Surrogate-model predictions

Ag on Hf's site next to Lu on Hf's site in monoclinic HfO2 (P21/c) was studied in surrogate hybrid DFT (HSE06) (remark: shallow levels aren't counted), where its ε(+1/0) − Ev equals 0.41 eV.

Ti_Ga-Si_O in β-Ga2O3 was studied in surrogate hybrid DFT (HSE06) (remark: shallow levels aren't counted), where its ε(+1/-1) − Ev equals 3.16 eV.

Within ML-predicted hybrid DFT (HSE06), O_N-Ge_B in h-BN (remark: shallow levels aren't counted) is found to have an ε(0/-2) − Ev of 5.4 eV.

Within surrogate hybrid DFT (HSE06), Be on In's site next to Sr on In's site in CuAu-I ordered InGaAs2 (P-4m2) (an ordered alloy) (remark: shallow levels aren't counted) is found to have an ε(-1/-2) − Ev of 0.17 eV.

Within estimated hybrid DFT (HSE06), Li_Al-C_Al in α-Al2O3 (R-3c) (remark: shallow levels aren't counted) is found to have an ε(-1/-2) − Ev of 5.78 eV.

Within ML-estimated hybrid DFT (HSE06), Mn_i-V_Hf in ordered Hf0.5Zr0.5O2 (Pc) (chemically ordered alloy) (remark: shallow levels aren't counted) is found to have an ε(-3/-4) − Ev of 4.89 eV.

Within estimated hybrid DFT (HSE06), an interstitial vanadium atom paired with a nitrogen-site vacancy in Ga1 N1 (remark: shallow levels aren't counted) is found to have an ε(+2/+1) − Ev of 2.01 eV.

K_i-Y_Al in Al1 N1 was studied in surrogate hybrid DFT (HSE06) (remark: shallow levels aren't counted), where its ε(+1/-1) − Ev equals 5.31 eV.